Machine-learning estimates, not calculations

formula  symmetry  system  functional  result
β-Si3N4  P63/m  interstitial Cr next to interstitial O  ML-predicted hybrid DFT (HSE06)  binding energy (positive = bound) for (Cr_{i}–O_{i})^0 formed from Cr_{i}^+1 + O_{i}^-1 2.66 eV
monoclinic Ga2O3  -  defect pair of a phosphorus substitutional on gallium and a strontium substitutional on gallium (P_{Ga}–Sr_{Ga})  ML-estimated hybrid DFT (HSE06)  binding energy (positive = bound) for neutral pair from neutral constituents 3.47 eV
alpha-Al2O3  -  defect pair of a silicon substitutional on aluminum and nitrogen in an interstitial position (Si_{Al}–N_{i})  ML-predicted hybrid DFT (HSE06)  binding energy (positive = bound) for (Si_{Al}–N_{i})^0 formed from Si_{Al}^+1 + N_{i}^-1 0.87 eV
Ga1 N1  -  defect pair of a hafnium substitutional on gallium and a rhenium substitutional on gallium (Hf_{Ga}–Re_{Ga})  ML-estimated hybrid DFT (HSE06)  binding energy (positive = bound) for Fermi level in the middle of the gap -0.24 eV
cubic Y2O3  Ia-3  defect pair of a tantalum substitutional on yttrium and chlorine in an interstitial position (Ta_{Y}–Cl_{i})  estimated hybrid DFT (HSE06)  binding energy (positive = bound) for neutral pair from neutral constituents 2.96 eV
baddeleyite (ZrO2)  -  defect pair of an indium substitutional on zirconium and a tellurium substitutional on oxygen (In_{Zr}–Te_{O})  ML-estimated hybrid DFT (HSE06)  binding energy (positive = bound) for (In_{Zr}–Te_{O})^+5 formed from In_{Zr}^-1 + Te_{O}^+6 1.88 eV
antiferrodistortive SrTiO3  -  defect pair of a tantalum substitutional on strontium and a missing oxygen atom (Ta_{Sr}–v_{O})  ML-predicted hybrid DFT (HSE06)  binding energy (positive = bound) for (Ta_{Sr}–v_{O})^+3 formed from Ta_{Sr}^+1 + v_{O}^+2 0.1 eV
zinc-blende GaAs  F-43m  B on Ga's site next to F on As's site  surrogate hybrid DFT (HSE06)  binding energy (positive = bound) for (B_{Ga}–F_{As})^+2 formed from B_{Ga}^0 + F_{As}^+2 0.35 eV
Mg1 O1  -  defect pair of a tin substitutional on magnesium and a missing oxygen atom (Sn_{Mg}–v_{O})  ML-predicted hybrid DFT (HSE06)  binding energy (positive = bound) for (Sn_{Mg}–v_{O})^-2 formed from Sn_{Mg}^-1 + v_{O}^0 + e⁻ 2.04 eV
CuAu-I ordered InGaAs2  P-4m2  defect pair of a titanium substitutional on gallium and a missing gallium atom (Ti_{Ga}–v_{Ga}), ordered alloy phase  ML-predicted hybrid DFT (HSE06)  binding energy (positive = bound) for (Ti_{Ga}–v_{Ga})^-2 formed from Ti_{Ga}^+1 + v_{Ga}^-3 0.93 eV
wurtzite BeO  P63mc  vacancy of O next to interstitial Ni  estimated hybrid DFT (HSE06)  binding energy (positive = bound) for (v_{O}–Ni_{i})^+3 formed from v_{O}^+2 + Ni_{i}^+1 -1 eV
diamond cubic Si  Fd-3m  interstitial Cu next to interstitial Cu  ML-hybrid DFT (HSE06)  binding energy (positive = bound) for (Cu_{i}–Cu_{i})^+2 formed from Cu_{i}^+1 + Cu_{i}^+1 -0.21 eV
cubic In2O3  -  defect pair of an arsenic substitutional on indium and a missing indium atom (As_{In}–v_{In})  ML-estimated hybrid DFT (HSE06)  binding energy (positive = bound) for (As_{In}–v_{In})^+2 formed from As_{In}^+2 + v_{In}^0 1.14 eV
Al1 N1  -  defect pair of a manganese substitutional on aluminum and a manganese substitutional on aluminum (Mn_{Al}–Mn_{Al})  ML-estimated hybrid DFT (HSE06)  binding energy (positive = bound) for (Mn_{Al}–Mn_{Al})^-2 formed from Mn_{Al}^-1 + Mn_{Al}^-1 -0.32 eV
4H-SiC  -  defect pair of a gold substitutional on carbon and a missing silicon atom (Au_{C}–v_{Si})  estimated hybrid DFT (HSE06)  binding energy (positive = bound) for (Au_{C}–v_{Si})^-2 formed from Au_{C}^-1 + v_{Si}^-1 3.77 eV
o-HfO2  Pca21  defect pair of a tantalum substitutional on hafnium and carbon in an interstitial position (Ta_{Hf}–C_{i})  ML-hybrid DFT (HSE06)  binding energy (positive = bound) for (Ta_{Hf}–C_{i})^+5 formed from Ta_{Hf}^+1 + C_{i}^+4 -0.33 eV
rutile SnO2  P42/mnm  defect pair of copper in an interstitial position and sodium in an interstitial position (Cu_{i}–Na_{i})  ML-estimated hybrid DFT (HSE06)  binding energy (positive = bound) for neutral pair from neutral constituents -0.1 eV
sphalerite (ZnS)  -  defect pair of a carbon substitutional on sulfur and a tellurium substitutional on sulfur (C_{S}–Te_{S})  ML-hybrid DFT (HSE06)  binding energy (positive = bound) for (C_{S}–Te_{S})^+2 formed from C_{S}^+2 + Te_{S}^0 0.81 eV
zinc blende SiGe  -  defect pair of an yttrium substitutional on silicon and a missing silicon atom (Y_{Si}–v_{Si}), ordered alloy phase  ML-estimated hybrid DFT (HSE06)  binding energy (positive = bound) for Fermi level at the valence band maximum 1.08 eV
h-BN  -  defect pair of a nickel substitutional on boron and hydrogen in an interstitial position (Ni_{B}–H_{i})  estimated hybrid DFT (HSE06)  binding energy (positive = bound) for (Ni_{B}–H_{i})^-1 formed from Ni_{B}^-1 + H_{i}^0 2.86 eV
zinc-blende GaP  F-43m  Ca on Ga's site next to Si on Ga's site  ML-estimated hybrid DFT (HSE06)  binding energy (positive = bound) for Fermi level in the middle of the gap 0.46 eV
O1 Zn1  -  defect pair of antisite zinc on the oxygen sublattice and nickel in an interstitial position (Zn_{O}–Ni_{i})  ML-predicted hybrid DFT (HSE06)  binding energy (positive = bound) for Fermi level at the valence band maximum -1.99 eV
cubic diamond (C)  -  defect pair of cobalt in an interstitial position and chromium in an interstitial position (Co_{i}–Cr_{i})  ML-predicted hybrid DFT (HSE06)  binding energy (positive = bound) for (Co_{i}–Cr_{i})^-1 formed from Co_{i}^0 + Cr_{i}^-1 2.53 eV
alpha-quartz SiO2  P3221  Ge on Si's site next to I on O's site  ML-estimated hybrid DFT (HSE06)  binding energy (positive = bound) for Fermi level in the middle of the gap 0.47 eV
Hf1 O4 Zr1  Pc  defect pair of a sodium substitutional on zirconium and a missing hafnium atom (Na_{Zr}–v_{Hf}), ordered alloy phase  estimated hybrid DFT (HSE06)  binding energy (positive = bound) for Fermi level at the host's own trapped hole's level 1.15 eV
Ga1 Sb1  -  defect pair of a zirconium substitutional on gallium and nitrogen in an interstitial position (Zr_{Ga}–N_{i})  surrogate hybrid DFT (HSE06)  binding energy (positive = bound) for (Zr_{Ga}–N_{i})^0 formed from Zr_{Ga}^+1 + N_{i}^-1 0.71 eV
HfSiO4  I41/amd  Sc on Si's site next to Ta on Hf's site  ML-predicted hybrid DFT (HSE06)  binding energy (positive = bound) for (Sc_{Si}–Ta_{Hf})^-2 formed from Sc_{Si}^-1 + Ta_{Hf}^-1 0 eV
alpha-SnO  P4/nmm  vacancy of O next to interstitial C  surrogate hybrid DFT (HSE06)  binding energy (positive = bound) for (v_{O}–C_{i})^+2 formed from v_{O}^0 + C_{i}^+2 1.55 eV
zinc-blende InP  F-43m  interstitial C next to interstitial Cr  surrogate hybrid DFT (HSE06)  binding energy (positive = bound) for Fermi level at the valence band maximum -0.08 eV
rhombohedral LaAlO3  R-3c  defect pair of a hafnium substitutional on lanthanum and a lithium substitutional on aluminum (Hf_{La}–Li_{Al})  ML-predicted hybrid DFT (HSE06)  binding energy (positive = bound) for (Hf_{La}–Li_{Al})^+2 formed from Hf_{La}^+1 + Li_{Al}^+1 0.36 eV
ceria (CeO2)  Fm-3m  I on O's site next to Nb on Ce's site  ML-hybrid DFT (HSE06)  binding energy (positive = bound) for (I_{O}–Nb_{Ce})^+8 formed from I_{O}^+7 + Nb_{Ce}^+1 0.14 eV
Ga1 In1 O4 Zn1  P2/m  gallium–indium divacancy (v_{Ga}–v_{In}), ordered alloy phase  ML-estimated hybrid DFT (HSE06)  binding energy (positive = bound) for (v_{Ga}–v_{In})^0 formed from v_{Ga}^0 + v_{In}^0 1.03 eV